formula  space group  functional  surface energy [J/m²]
rhombohedral Al3TcO6(10-14) slab  R-3, no. 148  ML-r2SCAN+U  1.76